2L-ZrTeSe | ML-r2SCAN+rVV10 (remark: this method failed a lab check) | work of separation 0.295 J/m²
2L-HfTiTe₄ | ML-r2SCAN+rVV10 (remark: this method failed a lab check) | work of separation 0.338 J/m²
2L-VCl₂ | ML-r2SCAN+rVV10 (remark: this method failed a lab check) | work of separation 0.203 J/m²
bilayer Nb3Br8 | ML-r2SCAN+rVV10 (remark: this method failed a lab check) | work of separation 0.235 J/m²